* amorphous Hf55La36Si9 oxide: ML-r²SCAN+rVV10 (remark: a learned potential made the glass) formation energy -3.71 eV/atom
* amorphous Si42Sr28Al20La10 oxide: ML-r²SCAN+rVV10 (remark: a learned potential made the glass) formation energy -3.26 eV/atom
* glassy Co11Ge33Se56: ML-r²SCAN+rVV10 (remark: a learned potential made the glass) formation energy -0.24 eV/atom
* amorphous Zn52Sn33W15 oxide: ML-r²SCAN+rVV10 (remark: a learned potential made the glass) formation energy -1.79 eV/atom